Estimated by a model fitted to DFT

Formula, Theory, Remark, Work of separation [J/m²]
Fe₃Si(110) (Fm-3m) on Hf(0001) (P6₃/mmc), ML-estimated r²SCAN+rVV10, -, 4.14
HfB₂(10-11) (P6/mmm) on SnS₂(0001) (P-3m1), ML-estimated r²SCAN+rVV10, this method failed a lab check: work of separation, 2.38